Estimated by a model fitted to DFT

Q: What does ML-estimated r²SCAN+rVV10 give for P4/mmm MnIr(110) on Pnma IrSi(010)?
A: The work of separation is 4.3 J/m².

Task: estimate the ML-estimated r²SCAN+rVV10 result for Sr(001) on a TaC(001) substrate (remark: this method has passed no lab check, and failed one on pairs that react).
Answer: work of separation 1.4 J/m²

Q: What does ML-estimated r²SCAN+rVV10 give for tetragonal ZnCN2(100)/tetragonal GeO2(101)?
A: The work of separation is 0.9 J/m².

Q: What does ML-estimated r²SCAN+rVV10 give for orthorhombic Mo2C(010)/monoclinic Ni3Sn4(20-1)?
A: The work of separation is 3.3 J/m².

Q: What does ML-estimated r²SCAN+rVV10 give for P6/mmm LaGa2(0001) on P-3m1 Nd2O3(0001) (remark: this method failed a lab check: work of separation)?
A: The work of separation is 1.2 J/m².

Q: What does ML-estimated r²SCAN+rVV10 give for tetragonal TiAl(110)/rhombohedral NaHoS2(0001) (remark: this method failed a lab check: work of separation)?
A: The work of separation is 0.7 J/m².

Task: estimate the ML-estimated r²SCAN+rVV10 result for P21/c LaTaO4(001) on F-43m ZnSe(110).
Answer: work of separation 0.9 J/m²

Task: estimate the ML-estimated r²SCAN+rVV10 result for InSe(0001) [P-6m2]/trigonal MgCl2(0001).
Answer: work of separation 0.2 J/m²

Q: What does ML-estimated r²SCAN+rVV10 give for cubic Nb3Al2C(100)/cubic HfC(100)?
A: The work of separation is 3.3 J/m².

Task: estimate the ML-estimated r²SCAN+rVV10 result for Pd(111) on a Ta-terminated tungsten carbide-type TaN(10−12) substrate (remark: this method has passed no lab check, and failed one on pairs that react).
Answer: work of separation 4.9 J/m²

Q: What does ML-estimated r²SCAN+rVV10 give for monoclinic Co2Al9(101)/monoclinic CoGe(001)?
A: The work of separation is 3.9 J/m².

Q: What does ML-estimated r²SCAN+rVV10 give for Cmcm Pd3S(001) on Fm-3m SrSe(100) (remark: this method failed a lab check: work of separation)?
A: The work of separation is 1.4 J/m².

Task: estimate the ML-estimated r²SCAN+rVV10 result for Pna21 CdP2(100) on I-42m Ag2ZnSnS4(103).
Answer: work of separation 0.8 J/m²

Q: What does ML-estimated r²SCAN+rVV10 give for hexagonal CuS(0001)/orthorhombic Ca3SiO(100) (remark: this method failed a lab check: work of separation)?
A: The work of separation is 2 J/m².

Task: estimate the ML-estimated r²SCAN+rVV10 result for FeB-type ZrGe(010)/monoclinic NbTe2(10-1).
Answer: work of separation 1.2 J/m²

Q: What does ML-estimated r²SCAN+rVV10 give for hexagonal WC(11-20)/NaCl-type InTe(111)?
A: The work of separation is 1.9 J/m².

Q: What does ML-estimated r²SCAN+rVV10 give for face-centered cubic Ac(100)/stannite-type Cu2CdGeTe4(001) (remark: this method failed a lab check: work of separation)?
A: The work of separation is 2 J/m².

Q: What does ML-estimated r²SCAN+rVV10 give for cubic Ag2O(110)/monoclinic As2S3(010)?
A: The work of separation is 0.9 J/m².

Q: What does ML-estimated r²SCAN+rVV10 give for tetragonal CoPt(001)/monoclinic AlNbO4(20-1) (remark: this method failed a lab check: work of separation)?
A: The work of separation is 0.9 J/m².

Task: estimate the ML-estimated r²SCAN+rVV10 result for tetragonal CuMnAs(001)/cubic Nb3Sn(111).
Answer: work of separation 3.4 J/m²

Task: estimate the ML-estimated r²SCAN+rVV10 result for W(110) on a KBr(001) substrate (remark: this method failed a lab check: a work of adhesion's change between two substrates).
Answer: work of separation 0.5 J/m²

Task: estimate the ML-estimated r²SCAN+rVV10 result for C49 ZrSi2(021)/CsCl-type TiTc(100).
Answer: work of separation 5 J/m²

Q: What does ML-estimated r²SCAN+rVV10 give for FeB-type ZrGe(001)/cubic Mo3Si(110)?
A: The work of separation is 3.8 J/m².

Q: What does ML-estimated r²SCAN+rVV10 give for P6/mmm YCu5(0001) on Fm-3m MgS(100) (remark: this method failed a lab check: work of separation)?
A: The work of separation is 1.1 J/m².